compound & symmetry & method & result \\
\hline
SrMnO$_3$ & R$\bar{3}$m & ML-r2SCAN, quasi-harmonic to first order & mean linear thermal expansion coefficient at 300 K from r2SCAN 10.7 10⁻⁶/K \\
Hf4Sc4Mn3P8 & P1 & ML-r2SCAN & α$_V$/3 at 300 K 9.6 10⁻⁶/K \\
TiRhSi & P$\bar{6}$2m & ML-r2SCAN, quasi-harmonic to first order & mean linear thermal expansion coefficient at 300 K from r2SCAN 8.6 10⁻⁶/K \\
Zn$_2$MnAl & Im$\bar{3}$m & ML-r2SCAN & α$_V$/3 at 300 K 18.0 10⁻⁶/K \\
Y2Cu10SO14 & P42/mnm & ML-r2SCAN, quasi-harmonic to first order & mean linear thermal expansion coefficient at 300 K from r2SCAN 7.6 10⁻⁶/K \\
Sc$_2$Mn$_3$Co & R$\bar{3}$m & ML-r2SCAN, quasi-harmonic to first order & mean linear thermal expansion coefficient at 300 K from r2SCAN 12.4 10⁻⁶/K \\
SiGe$_2$ & Pbca & ML-r2SCAN, quasi-harmonic to first order & mean linear thermal expansion coefficient at 300 K from r2SCAN 5.6 10⁻⁶/K \\
BiMgZnO$_4$ & Imma & ML-r2SCAN, quasi-harmonic to first order & mean linear thermal expansion coefficient at 300 K from r2SCAN 9.3 10⁻⁶/K \\
CaFe$_2$Si$_3$Ge & I$\bar{4}$2m & ML-r2SCAN & α$_V$/3 at 300 K 11.9 10⁻⁶/K \\
In3GaSb4 & P-43m & ML-r2SCAN+rVV10 & α$_V$/3 at 300 K 5.9 10⁻⁶/K \\
Ta$_8$Nb$_2$AgC$_8$ & Pm & ML-r2SCAN & α$_V$/3 at 300 K 5.8 10⁻⁶/K \\
MgPt$_8$In$_2$ & P2/m & ML-r2SCAN & α$_V$/3 at 300 K 10.5 10⁻⁶/K \\
Cd(H2PO2)2 & C2/c & ML-r2SCAN, quasi-harmonic to first order & mean linear thermal expansion coefficient at 300 K from r2SCAN 16.3 10⁻⁶/K \\
Ca$_5$Zn$_3$Si$_2$As$_{12}$ & P2 & ML-r2SCAN+rVV10, quasi-harmonic to first order & mean linear thermal expansion coefficient at 300 K from r2SCAN 12.8 10⁻⁶/K \\
MgSe & Cmc2$_1$ & ML-r2SCAN+rVV10 & α$_V$/3 at 300 K 5.6 10⁻⁶/K \\
CdMoS$_2$ & P$\bar{6}$m2 & ML-r2SCAN, quasi-harmonic to first order & mean linear thermal expansion coefficient at 300 K from r2SCAN 15.6 10⁻⁶/K \\
TaZnRh$_6$ & P$\bar{3}$m1 & ML-r2SCAN, quasi-harmonic to first order & mean linear thermal expansion coefficient at 300 K from r2SCAN 9.3 10⁻⁶/K \\
Y$_2$Bi & P4/nmm & ML-r2SCAN, quasi-harmonic to first order & mean linear thermal expansion coefficient at 300 K from r2SCAN 12.1 10⁻⁶/K \\
Gd$_4$Mn$_3$P$_3$S$_8$O$_9$ & Cm & ML-r2SCAN, quasi-harmonic to first order & mean linear thermal expansion coefficient at 300 K from r2SCAN 7.8 10⁻⁶/K \\
Ti$_{21}$Zn$_7$TePd$_5$ & P31m & ML-r2SCAN & α$_V$/3 at 300 K 9.9 10⁻⁶/K \\
MoTe & P63/mmc & ML-r2SCAN & α$_V$/3 at 300 K 12.2 10⁻⁶/K \\
BaEuF$_4$ & P2$_1$/m & ML-r2SCAN, quasi-harmonic to first order & mean linear thermal expansion coefficient at 300 K from r2SCAN 22.0 10⁻⁶/K \\
Mg$_2$Ti$_4$CrN$_9$ & P$\bar{1}$ & ML-r2SCAN, quasi-harmonic to first order & mean linear thermal expansion coefficient at 300 K from r2SCAN 8.9 10⁻⁶/K \\
Ti2GeBa3 & Pmma & ML-r2SCAN, quasi-harmonic to first order & mean linear thermal expansion coefficient at 300 K from r2SCAN 16.3 10⁻⁶/K \\
Sc$_6$Ti$_3$C$_8$ & P$\bar{3}$1m & ML-r2SCAN, quasi-harmonic to first order & mean linear thermal expansion coefficient at 300 K from r2SCAN 7.2 10⁻⁶/K \\
Fe4Ni3TiSi16 & P4/mmm & ML-r2SCAN, quasi-harmonic to first order & mean linear thermal expansion coefficient at 300 K from r2SCAN 8.5 10⁻⁶/K \\
Ti$_3$Fe$_4$Ge$_4$ & Immm & ML-r2SCAN, quasi-harmonic to first order & mean linear thermal expansion coefficient at 300 K from r2SCAN 11.1 10⁻⁶/K \\
Bi2 Co1 Mn1 Ni1 O7 & P-1, No. 2 & ML-r2SCAN+U & α$_V$/3 at 300 K 10.0 10⁻⁶/K \\
clinopyroxene CaMnSi$_2$O$_6$ & - & ML-r2SCAN+U & α$_V$/3 at 300 K 9.6 10⁻⁶/K \\
MgMoO$_4$ & P$\bar{1}$ & ML-r2SCAN, quasi-harmonic to first order & mean linear thermal expansion coefficient at 300 K from r2SCAN 10.2 10⁻⁶/K \\
Ti3V3C & I41/amd & ML-r2SCAN, quasi-harmonic to first order & mean linear thermal expansion coefficient at 300 K from r2SCAN 6.6 10⁻⁶/K \\
Y$_5$IrPb$_2$ & Pnma & ML-r2SCAN, quasi-harmonic to first order & mean linear thermal expansion coefficient at 300 K from r2SCAN 11.1 10⁻⁶/K \\